Estimates, from a fitted model

Columns: ML-estimated maximum zone-centre phonon frequency [meV]; ML-estimated energy of formation [eV/atom]; ML-estimated average volume per atom [Å³/atom]; ML-estimated characteristic Debye temperature [K]
BrO is 89.1 -0.07 22.1 139
VC0.22N0.66 is 81.6 -0.98 9.16 751
Ti₀.₉₃₁₉Ce₀.₀₄₉₁Mn₂ is 43.7 -0.28 13.50 459
K₂CoBr₆ is 31.1 -1.20 29.6 136
Gd₀.₉₈Eu₀.₀₂H₃O₃ is 428 -2.09 8.96 390
Sr2HAsO5 is 244 -2.43 13.77 364
Rb2PdCl4I2 is 38.9 -1.22 31.4 140
Zn(CO)2 (Pn-3m) is 240 -0.86 13.13 359
SmAsS4 is 54.6 -1.03 23.9 249
CsAlH₄ is 224 -0.31 19.84 189
Ba5As3IO12 is 110 -2.59 18.34 289
MgP₆ is 63.4 -0.28 19.69 442
Bi₀.₉Sb₀.₁I₃ is 19.9 -0.37 42.6 107
SrReH₉ is 258 -0.22 9.66 317
Si₂NiAg₄S₇ is 70.9 -0.49 19.88 236
Tl₂LiSc₀.₉₉Sn₀.₀₁F₆ is 63.9 -3.03 14.78 251
N₆O₂F₄ is 220 -0.24 13.87 175
LuTeClO₃ (Pnma) is 92.4 -2.34 18.62 220
Zr₂H₂O₃ is 169 -2.56 10.37 530
Si0.2Ge0.8H4 (P212121) is 282 0.12 12.67 221
Co₂CuSe₀.₄₁S₃.₅₉ is 49.3 -0.49 15.28 359
Al₄Ru₂O₉ is 103 -2.59 9.41 694
Na₄WCSN₄ is 236 -0.59 16.99 269
Y₀.₁Hf₀.₉Nb₂C₃ is 83.2 -0.83 11.62 678